Approximate values from a learned model for possibly hypothetical materials (not first-principles results).

ML-r2SCAN+rVV10 run on Ho1 S6 Ta2 (C2/m) finished: bulk modulus B = 33 GPa
ML-r2SCAN+rVV10 run on Ce(HAsO3)2 (P-3m1) finished: bulk modulus B = 21 GPa
ML-r²SCAN run on Ta2Cr4GaSiAu4 (P-6m2) finished: bulk modulus B = 137 GPa
ML-r2SCAN+rVV10 run on Al1 Ca1 La3 Se7 (P6_3) finished: bulk modulus B = 50 GPa
ML-r²SCAN run on TbMn4Al8 (I4/mmm) finished: bulk modulus B = 95 GPa
ML-r²SCAN run on B7 Ta1 Y3 (Cmcm) finished: bulk modulus B = 167 GPa
ML-r²SCAN run on Sb1 Zr1 (P-6m2) finished: bulk modulus B = 101 GPa
ML-r2SCAN+U run on Ge2 In1 Mo1 O6 (P1) finished: bulk modulus B = 105 GPa
ML-r2SCAN+rVV10 run on Ag2CuSiS4 (I-4) finished: bulk modulus B = 70 GPa
ML-r²SCAN run on Cr1 F2 Pd1 Se1 (P4/mmm) finished: bulk modulus B = 80 GPa
ML-r²SCAN run on In4NbRh5 (P4/mmm) finished: bulk modulus B = 174 GPa
ML-r2SCAN+rVV10 run on Be6 Sn1 Te8 (P-42m) finished: bulk modulus B = 47 GPa